Estimated by a model fitted to DFT

Within estimated r2SCAN+rVV10, R-3c TeO3(01-12) covered by Pna21 CdP2(010) is found to have a separation work of 2.16 J/m2. Sn(100) on top of α-MoB-structured MoB(112) was studied in estimated r2SCAN+rVV10 (remark: this method has passed no lab check, and failed one on pairs that react), where its ideal work of separation (W_sep) equals 1.94 J/m2. Within estimated r2SCAN+rVV10, P42/mnm Ti2N(110) covered by Fm-3m VN(100) is found to have a separation work of 4.02 J/m2. P2/c ScTaO4(110) covered by P6/mmm AlB2(0001) was studied in estimated r2SCAN+rVV10 (remark: this method failed a lab check: work of separation), where its separation work equals 1.03 J/m2.